At the ML-r²SCAN level, OsC2 in P63/mmc, #194 shows an energy of formation of 0.26 eV per atom.